Machine-learning estimates, not calculations

## Pm-3m NbRh3(100) on Fm-3m Rb2Se(110)
ML-predicted r²SCAN+rVV10 results
remark: this method failed a lab check: work of separation
work of separation per unit area: 1.2 J/m^2

## VB(010) (Cmcm) deposited on SrSe(100) (Fm-3m)
ML-predicted r²SCAN+rVV10 results
remark: this method failed a lab check: work of separation
work of separation per unit area: 1.3 J/m^2

## Fm-3m PbSe(110) on Fm-3m Mg2Si(110)
ML-predicted r²SCAN+rVV10 results
work of separation per unit area: 1.2 J/m^2

## TiSe(10-10) (P63/mmc) deposited on Ni3B(001) (Pnma)
ML-predicted r²SCAN+rVV10 results
work of separation per unit area: 2.8 J/m^2

## TaTe4(110) (P4/mcc) deposited on MoTe2(0001) (P63/mmc)
ML-predicted r²SCAN+rVV10 results
remark: this method failed a lab check: work of separation
work of separation per unit area: 0.2 J/m^2

## Im-3m Mo(100) on Pm-3m ScPt3(100)
ML-predicted r²SCAN+rVV10 results
work of separation per unit area: 4.8 J/m^2

## Pd(110) (Fm-3m) deposited on Co(10-10) (P63/mmc)
ML-predicted r²SCAN+rVV10 results
work of separation per unit area: 4.1 J/m^2

## Ti3Ge(101) (I-4) deposited on Mo(110) (Im-3m)
ML-predicted r²SCAN+rVV10 results
work of separation per unit area: 4.4 J/m^2

## Ag(111) (Fm-3m) deposited on BeSiN2(010) (Pna21)
ML-predicted r²SCAN+rVV10 results
remark: this method failed a lab check: work of separation
work of separation per unit area: 1.1 J/m^2

## Mo(110) on C(001) (diamond structure)
ML-predicted r²SCAN+rVV10 results
remark: this method failed its lab check
interface separation energy: 4.2 J/m^2

## TaC(100) (Fm-3m) deposited on Bi2O2Te(101) (I4/mmm)
ML-predicted r²SCAN+rVV10 results
remark: this method failed a lab check: work of separation
work of separation per unit area: 0.7 J/m^2

## Ca(111) on B-ended NbB2(0001) (aluminium diboride structure)
ML-predicted r²SCAN+rVV10 results
remark: this method has passed no lab check, and failed one on pairs that react
interface separation energy: 3.2 J/m^2

## Co(0001) (P63/mmc) deposited on Ti2O3(11-20) (R-3c)
ML-predicted r²SCAN+rVV10 results
work of separation per unit area: 2.7 J/m^2

## Nb(110)/WO3(001) (monoclinic tungsten trioxide structure)
ML-predicted r²SCAN+rVV10 results
remark: this method failed a lab check: a work of adhesion's change between two substrates
interface separation energy: 2.7 J/m^2

## Hf3Ge2(111) (P4/mbm) deposited on LuMg(100) (Pm-3m)
ML-predicted r²SCAN+rVV10 results
work of separation per unit area: 2.9 J/m^2

## CuBSe2(110) (I-42d) deposited on GaF3(10-14) (R-3c)
ML-predicted r²SCAN+rVV10 results
work of separation per unit area: 0.7 J/m^2

## InTe(110) (Fm-3m) deposited on Mo3B2(201) (P4/mbm)
ML-predicted r²SCAN+rVV10 results
work of separation per unit area: 2.1 J/m^2

## NbAs2(001) (C2/m) deposited on SrY2O4(101) (Pnma)
ML-predicted r²SCAN+rVV10 results
remark: this method failed a lab check: work of separation
work of separation per unit area: 1.2 J/m^2

## Ag(111) on SrSnO3(001) (orthorhombic perovskite structure)
ML-predicted r²SCAN+rVV10 results
remark: this method failed a lab check: a work of adhesion's change between two substrates
interface separation energy: 1 J/m^2

## Fm-3m DyH2(111) on I41/amd Sn(110)
ML-predicted r²SCAN+rVV10 results
work of separation per unit area: 1.3 J/m^2

## W2B(001) (I4/mcm) deposited on HfMo2(110) (Fd-3m)
ML-predicted r²SCAN+rVV10 results
work of separation per unit area: 5.5 J/m^2

## Cu2CdGeSe4(001) (I-42m) deposited on ZnGa2Te4(001) (I-4)
ML-predicted r²SCAN+rVV10 results
work of separation per unit area: 0.7 J/m^2

## PdCu3(100) (Pm-3m) deposited on HfSi(110) (Pnma)
ML-predicted r²SCAN+rVV10 results
work of separation per unit area: 3.4 J/m^2

## Mo5Si3(101) (I4/mcm) deposited on Nb5N6(10-12) (P63/mcm)
ML-predicted r²SCAN+rVV10 results
work of separation per unit area: 3.3 J/m^2